Estimates for ideal, clean interfaces

the cubic YZn(110)/hexagonal Y5Si3(10-10) interface was studied in ML-estimated r²SCAN+rVV10, where its work of separation equals 2.53 J/m².

the hexagonal AuSn(10-10)/orthorhombic InPO4(010) interface was studied in ML-estimated r²SCAN+rVV10 (remark: this method failed a lab check: work of separation), where its work of separation equals 0.85 J/m².

Within ML-estimated r²SCAN+rVV10, Pnma BaCu2Se2(001) on P63mc BeO(11-20) is found to have a work of separation of 0.66 J/m².

P6/mmm YSi2(10-10) on P4/mmm FePt(100) was studied in ML-estimated r²SCAN+rVV10, where its work of separation equals 4.1 J/m².

I4/mmm In(001) on Pm-3m TiRu(100) was studied in ML-estimated r²SCAN+rVV10, where its work of separation equals 3.13 J/m².

Fm-3m Cu(111) on Pnma SrCaSn(100) was studied in ML-estimated r²SCAN+rVV10 (remark: this method failed a lab check: work of separation), where its work of separation equals 1.28 J/m².

the cubic Au(100)/cubic Co(110) interface was studied in ML-estimated r²SCAN+rVV10, where its work of separation equals 3.24 J/m².

the cubic SrTiO3(100)/tetragonal ZnSnP2(100) interface was studied in ML-estimated r²SCAN+rVV10, where its work of separation equals 0.59 J/m².

the orthorhombic TiSi(110)/tetragonal CuAlS2(110) interface was studied in ML-estimated r²SCAN+rVV10 (remark: this method failed a lab check: work of separation), where its work of separation equals 1.3 J/m².

Within ML-estimated r²SCAN+rVV10, P63/mmc Os(10-11) on Fm-3m DyH2(111) is found to have a work of separation of 3.48 J/m².

Within ML-estimated r²SCAN+rVV10, the cubic YH2(111)/cubic ZnS(111)B interface (remark: this method failed a lab check: work of separation) is found to have a work of separation of 1.48 J/m².

the monoclinic CuAl(11-2)/cubic ScNiBi(110) interface was studied in ML-estimated r²SCAN+rVV10 (remark: this method failed a lab check: work of separation), where its work of separation equals 2.19 J/m².

the tetragonal TaO2(100)/hexagonal Ta5N6(0001) interface was studied in ML-estimated r²SCAN+rVV10, where its work of separation equals 2.24 J/m².

Within ML-estimated r²SCAN+rVV10, the cubic SrMg(110)/trigonal Pr2O2S(0001) interface (remark: this method failed a lab check: work of separation) is found to have a work of separation of 0.83 J/m².

Within ML-estimated r²SCAN+rVV10, the cubic Li(110)/cubic Yb(111) interface is found to have a work of separation of 1.28 J/m².

Within ML-estimated r²SCAN+rVV10, the hexagonal Ni3N(11-21)/cubic PbTe(111) interface (remark: this method failed a lab check: work of separation) is found to have a work of separation of 1.34 J/m².

Within ML-estimated r²SCAN+rVV10, the cubic V3Ge(100)/cubic HfRu(100) interface is found to have a work of separation of 5.39 J/m².

Within ML-estimated r²SCAN+rVV10, the tetragonal TiAl3(001)/hexagonal Ta3AlC2(0001) interface is found to have a work of separation of 4.79 J/m².

the hexagonal Ta3AlC2(0001)/rhombohedral MoB2(10-14) interface was studied in ML-estimated r²SCAN+rVV10, where its work of separation equals 5.19 J/m².

Within ML-estimated r²SCAN+rVV10, the W(100) [Pm-3n]/orthorhombic SiS2(010) interface (remark: this method failed a lab check: work of separation) is found to have a work of separation of 1.4 J/m².

Within ML-estimated r²SCAN+rVV10, the hexagonal Ti5Si3(10-10)/orthorhombic TiSi(110) interface is found to have a work of separation of 4.33 J/m².

the cubic Rh(111)/cubic NdPt2(100) interface was studied in ML-estimated r²SCAN+rVV10, where its work of separation equals 3.74 J/m².

the monoclinic CuAl(001)/cubic HfIr3(100) interface was studied in ML-estimated r²SCAN+rVV10, where its work of separation equals 6.06 J/m².

Within ML-estimated r²SCAN+rVV10, P212121 BaSiO3(001) on P4/nmm BaHCl(101) is found to have a work of separation of 0.45 J/m².